{"formula": "amorphous Ti80Ca20 oxide", "xc": "ML-r²SCAN+rVV10", "remark": "a learned potential made the glass", "gravimetric density [g cm⁻³]": 3.76}
{"formula": "non-crystalline (Ta₂O₅)₀.₄₂₆(TiO₂)₀.₅₂₉(Nb₂O₅)₀.₀₄₄", "xc": "ML-r²SCAN+rVV10", "remark": "a learned potential made the glass", "gravimetric density [g cm⁻³]": 6.31}